Surrogate-model predictions for known or invented materials (not first-principles results).

YSi/AlN(10-10) | ML-r2SCAN with HSE06 band edges (remark: this method failed a lab check) | electron barrier 2.44 eV
ErBi on H-terminated diamond(111) | ML-r2SCAN with HSE06 band edges (remark: this method failed a lab check; 4f levels left out) | electron barrier 4.07 eV